Compound & Method & Remark & Predicted E$_{Tauc}$ [eV] \\
\hline
a-Si$_{0.36}$Hf$_{0.32}$Zr$_{0.32}$O$_2$ & ML-r2SCAN with HSE06's shift & a learned potential made the glass; this method failed a lab check & 5.5 \\
amorphous Ge10Sb9Te81 & ML-r2SCAN with HSE06's shift & a learned potential made the glass; this method failed a lab check & 0.5 \\
amorphous Si59P24Li17 oxide & ML-r2SCAN with HSE06's shift & a learned potential made the glass; this method failed a lab check & 7.5 \\
a-B$_2$O$_3$-Al$_2$O$_3$-CaO (23.8 mol% Al$_2$O$_3$ and 9.5 mol% CaO, balance B$_2$O$_3$) & ML-r2SCAN with HSE06's shift & a learned potential made the glass; this method failed a lab check & 7.3 \\
amorphous La75Ta18Ti4Ga3 oxide & ML-r2SCAN with HSE06's shift & a learned potential made the glass; this method failed a lab check & 4.9 \\
amorphous Ge52Se28Bi20 oxide & ML-r2SCAN with HSE06's shift & a learned potential made the glass; this method failed a lab check & 4.4 \\
a-Te$_{40}$Ge$_{33}$As$_{18}$Sb$_9$ & ML-r2SCAN with HSE06's shift & a learned potential made the glass; this method failed a lab check & 0.5 \\
a-Ga$_{47}$Se$_{46}$Te$_7$ & ML-r2SCAN with HSE06's shift & a learned potential made the glass; this method failed a lab check & 1.5 \\
amorphous Ga41Ta31Hf28 oxide & ML-r2SCAN with HSE06's shift & a learned potential made the glass; this method failed a lab check & 4.9 \\
a-Hf$_{0.56}$Zr$_{0.28}$Ti$_{0.16}$O$_2$ & ML-r2SCAN with HSE06's shift & a learned potential made the glass; this method failed a lab check & 4.4 \\
a-ZrO$_2$-BaO-Nb$_2$O$_5$ (43.7 mol% BaO and 9.3 mol% Nb$_2$O$_5$, balance ZrO$_2$) & ML-r2SCAN with HSE06's shift & a learned potential made the glass; this method failed a lab check & 4.9 \\
amorphous Sn77In14Ge9 oxide & ML-r2SCAN with HSE06's shift & a learned potential made the glass; this method failed a lab check & 2.2 \\
a-Y$_2$O$_3$-SiO$_2$-B$_2$O$_3$ (26.7 mol% Y$_2$O$_3$ and 21.5 mol% B$_2$O$_3$, balance SiO$_2$) & ML-r2SCAN with HSE06's shift & a learned potential made the glass; this method failed a lab check & 6.5 \\
a-Te$_{55}$Se$_{35}$Sb$_{10}$ & ML-r2SCAN with HSE06's shift & a learned potential made the glass; this method failed a lab check & 0.6 \\
a-HfO$_2$-In$_2$O$_3$ (29 mol% In$_2$O$_3$, balance HfO$_2$) & ML-r2SCAN with HSE06's shift & a learned potential made the glass; this method failed a lab check & 3.8 \\
a-Te$_{46}$Sb$_{43}$S$_{11}$ & ML-r2SCAN with HSE06's shift & a learned potential made the glass; this method failed a lab check & 0.7 \\
a-Se$_{41}$As$_{29}$S$_{25}$Ge$_5$ & ML-r2SCAN with HSE06's shift & a learned potential made the glass; this method failed a lab check & 1.8 \\
a-HfO$_2$-ZrO$_2$-TiO$_2$-Ta$_2$O$_5$ (24.3 mol% ZrO$_2$, 20.1 mol% TiO$_2$ and 5.8 mol% Ta$_2$O$_5$, balance HfO$_2$) & ML-r2SCAN with HSE06's shift & a learned potential made the glass; this method failed a lab check & 4.4 \\
a-Te$_{68}$Sb$_{19}$La$_9$Se$_4$ & ML-r2SCAN with HSE06's shift & a learned potential made the glass; this method failed a lab check & 0.7 \\
amorphous Si56B33P11 oxide & ML-r2SCAN with HSE06's shift & a learned potential made the glass; this method failed a lab check & 8.0 \\
amorphous Zr84Bi16 oxide & ML-r2SCAN with HSE06's shift & a learned potential made the glass; this method failed a lab check & 4.3 \\
a-Se$_{57}$Sb$_{29}$Te$_{14}$ & ML-r2SCAN with HSE06's shift & a learned potential made the glass; this method failed a lab check & 1.0 \\
a-ZrO$_2$-SiO$_2$-La$_2$O$_3$ (27.5 mol% SiO$_2$ and 9.9 mol% La$_2$O$_3$, balance ZrO$_2$) & ML-r2SCAN with HSE06's shift & a learned potential made the glass; this method failed a lab check & 5.4 \\
a-Nb$_2$O$_5$-ZrO$_2$-Al$_2$O$_3$-P$_2$O$_5$ (40 mol% ZrO$_2$, 4.8 mol% Al$_2$O$_3$ and 4 mol% P$_2$O$_5$, balance Nb$_2$O$_5$) & ML-r2SCAN with HSE06's shift & a learned potential made the glass; this method failed a lab check & 4.3 \\
amorphous La$_2$O$_3$/ZrO$_2$-doped SiO$_2$ (10.5 mol% La$_2$O$_3$ and 4.4 mol% ZrO$_2$) & ML-r2SCAN with HSE06's shift & a learned potential made the glass; this method failed a lab check & 6.3 \\
amorphous Al44Si36B11Mg9 oxide & ML-r2SCAN with HSE06's shift & a learned potential made the glass; this method failed a lab check & 6.3 \\
a-ZnO-WO$_3$-GeO$_2$-Ga$_2$O$_3$ (22.9 mol% WO$_3$, 14.6 mol% GeO$_2$ and 4.2 mol% Ga$_2$O$_3$, balance ZnO) & ML-r2SCAN with HSE06's shift & a learned potential made the glass; this method failed a lab check & 4.0 \\
amorphous B97Sr3 oxynitride with 31% N & ML-r2SCAN with HSE06's shift & a learned potential made the glass; this method failed a lab check & 5.5 \\
a-Nb$_2$O$_5$-CaO-Y$_2$O$_3$ (21.4 mol% CaO and 7.1 mol% Y$_2$O$_3$, balance Nb$_2$O$_5$) & ML-r2SCAN with HSE06's shift & a learned potential made the glass; this method failed a lab check & 4.3 \\
a-Ge$_{36}$Te$_{26}$Se$_{22}$Si$_{16}$ & ML-r2SCAN with HSE06's shift & a learned potential made the glass; this method failed a lab check & 0.8 \\
amorphous Mg47B42Sr11 oxide & ML-r2SCAN with HSE06's shift & a learned potential made the glass; this method failed a lab check & 5.9 \\
a-ZrO$_2$-HfO$_2$-Al$_2$O$_3$ (45.4 mol% HfO$_2$ and 8.1 mol% Al$_2$O$_3$, balance ZrO$_2$) & ML-r2SCAN with HSE06's shift & a learned potential made the glass; this method failed a lab check & 5.3 \\